Output of a DFT surrogate for known or invented materials.

Formula  Space group  System  Functional  Remark  Result
TiTeO5  I-4  -  ML-r2SCAN meta-GGA  -  ΔEf -1.89 eV/atom
Sr4Nb2O9  P63/m  W on Nb's site  ML-r2SCAN with HSE06 band edges  further charges may be stable  acceptor level (0/1-) above Ev 4.39 eV
amorphous Ti74Hf26 oxynitride with 11% N  -  -  ML-r2SCAN meta-GGA  a learned potential made the glass  zero-frequency dielectric constant 28.6
ordered MgSn0.5Si0.5N2 (1 0 2) surface  I-42m, #121  -  ML-r2SCAN meta-GGA  -  ionization potential 4.83 eV